README: all listed values are machine-learned estimates of what the stated method would give and should not be cited as calculations or measurements. Some random noise has been added.

For the binding energy (energy released when two neutral defects form a neutral pair) of the 1NN complex of one Al atom in place of a host Ga atom with Na on the Ga sublattice in zinc-blende GaP, surrogate HSE06 yields about 0.41 eV.
Property: pair dissociation energy (energy needed to split the neutral pair into isolated neutral defects); system: a complex of the Mg_Si substitutional defect and H occupying one Si site at nearest-neighbour separation in SiGe, ordered as zinc blende (the real alloy is random); surrogate HSE06 value: about 1.26 eV.
In the case of Si (Fd-3m) containing an extra N atom between lattice sites attached to a single B4V defect, the attachment energy (one extra neutral interstitial joining a neutral cluster, positive if bound) from surrogate HSE06 is 2.23 eV.
Within the surrogate HSE06 approximation, the binding energy (neutral pair relative to its separate neutral parts, positive if bound) for Te occupying one S site and an extra Sc atom on the monolayer on neighbouring sites in monolayer WS2 takes the value about 0.8 eV.
With the surrogate HSE06 functional, the complex binding energy (sum of the two neutral formation energies minus that of the neutral pair) for Se at a site normally held by O in the first coordination shell of Na at an interstitial site in GeO2 (P3121) works out to 0.1 eV.
Surrogate HSE06 puts the neutral complex binding energy for Bi on the Ti sublattice paired with the N-on-O substitution at nearest-neighbour distance in anatase TiO2 at 2.6 eV.
Checked the surrogate HSE06 defect-pair binding energy (all species neutral, positive for attraction) for Se at a site normally held by S with the H_S substitutional defect as its nearest neighbour in monolayer WS2 and got 0.7 eV.
Our surrogate r2SCAN estimate of the interfacial work of separation (both surfaces relaxed, impurity retained by the one that binds it more strongly) for an interface holding 8.9 H atoms per square nanometre between Ag(111) and Ta-ended TaN(10-11) (tungsten carbide structure) (remark: not checked against measurements) is 0.6 J/m2.
The surrogate r2SCAN prediction for the relaxed separation work of an overlayer of RuAl(110) on orthorhombic perovskite-type LaScO3(001) with 10.7 atoms of N per square nanometre at the buried interface (remark: not checked against measurements) is 1.6 J/m2.
In this work, the total binding energy (neutral cluster relative to all its separate neutral parts, positive if bound) for a cluster of one C and one Sb substituted next to a vacancy in germanium at the surrogate HSE06 level is 1.6 eV.
The interface segregation energy (lowest-energy interface site minus semiconductor bulk site) for an interstitial Na atom at the interface of HfRh3 on Si(111) (remark: an idealized interface), according to surrogate r2SCAN, is -1.7 eV.
Within surrogate HSE06, the defect-defect binding energy for the nearest-neighbour configuration of Sn occupying one Al site and Cu occupying one Al site in rhombohedral LaAlO3 (remark: all defects neutral) comes to about 4.08 eV.
